Surrogate-model predictions

The titanium–vacancy pair moving on the silicon sublattice in Si (silicon) (Fd3̄m, #227) (diamond-cubic, q = +1) was studied in estimated r²SCAN, where its migration barrier equals 1.85 eV.
B migration by the interstitial mechanism in ZrO2 (P21/c) (monoclinic, charge -1) was studied in surrogate r²SCAN, where its migration barrier equals 1.57 eV.